All values below are estimates from a machine-learned model of what the named method would give, not calculations or measurements. Some random noise has been added.

The estimated r2SCAN number for the energy of segregation (dopant at the optimal interface site minus dopant in the semiconductor) of the amorphous Zr0.6Tm0.4O1.54N0.17/Si(001) interface with an interstitial O atom (remark: an idealized interface; a learned potential made the glass) is -1.15 eV.
Within the estimated r2SCAN approximation, the interface segregation energy (referenced to the dopant inside the semiconductor, negative if the best interface site attracts it) for Te at a site normally held by Ge at the interface between Hf2Si and Ge(001) (remark: an idealized interface) takes the value -2.29 eV.
The estimated r2SCAN bulk-to-interface segregation energy for Si on the Ge sublattice at the interface of NiAs2 (relaxed from COD 9012572) on Ge(001) (remark: an idealized interface) is about -0.1 eV.
What does estimated r2SCAN give for the dopant segregation energy (positive if the dopant prefers the semiconductor interior to every interface site) of the Ag interstitial sitting between the amorphous Zr0.7La0.3O1.85 film and the Si(001) surface (remark: an idealized interface; a learned potential made the glass)? -1.34 eV.
The estimated r2SCAN data give the bulk-to-interface transfer energy (dopant energy at the best interface site minus that in the semiconductor) for an interface between NbN (rock salt) and Si(001) containing Ge on the Si sublattice (remark: an idealized interface) as -0.5 eV.
For one Se atom in place of a host Si atom located at the Si(001)/amorphous Zn0.7Zr0.3O1.3 boundary (remark: an idealized interface; a learned potential made the glass), we find the estimated r2SCAN dopant segregation energy (best interface site relative to the semiconductor interior, negative if the interface is preferred) to be about -1.2 eV.
For a single vanadium interstitial located at the Si(001)/amorphous Lu0.8Ti0.2O1.6 boundary (remark: an idealized interface; a learned potential made the glass), we find the estimated r2SCAN interface segregation energy to be about -1.4 eV.
Going by estimated r2SCAN, the best-site segregation energy for substitutional N on the Si site at the boundary between Si(110) and a film of CaSi (CrB type) (remark: an idealized interface) should be -1.65 eV.
Within the estimated r2SCAN approximation, the energy of segregation (dopant at the optimal interface site minus dopant in the semiconductor) for Os on Si(111) with interstitial N at the interface (remark: an idealized interface) takes the value -2.08 eV.
The estimated r2SCAN result for the interface segregation energy (referenced to the dopant inside the semiconductor, negative if the best interface site attracts it) of As on a host lattice site sitting between the Mg (hcp) film and the SiGe(001) surface (remark: an idealized interface) is -2.65 eV.
The estimated r2SCAN best-site segregation energy for the Cl_i defect at the junction of MoNi4 (relaxed from COD 1523776) and Ge(001) (remark: an idealized interface) is about -2.4 eV.
In estimated r2SCAN, the solute segregation energy (energy with the dopant at its preferred interface site less that with it in the semiconductor) associated with a single Nb interstitial at the interface of TaMoN on Si(001) (remark: an idealized interface) is -3.2 eV.
For the solute segregation energy (energy with the dopant at its preferred interface site less that with it in the semiconductor) of an extra Ni atom between lattice sites sitting between the ZrPt3 film and the Ge(110) surface (remark: an idealized interface), estimated r2SCAN yields -1.0 eV.
